Surrogate-model predictions

## film of cubic ScPd3(111) on 1T'-MoTe2(001)
ML-predicted r²SCAN+rVV10 results
work of separation: 1.45 J m-2

## C2/m TaSb2(001) on Fm-3m BaF2(110)
ML-predicted r²SCAN+rVV10 results
remark: this method failed a lab check: work of separation
work of separation: 0.98 J m-2

## R3m NiS(11-20) on R3m BaTiO3(11-20)
ML-predicted r²SCAN+rVV10 results
remark: this method failed a lab check: work of separation
work of separation: 0.61 J m-2

## film of cubic MgPd(100) on cubic PtAl(100)
ML-predicted r²SCAN+rVV10 results
work of separation: 2.86 J m-2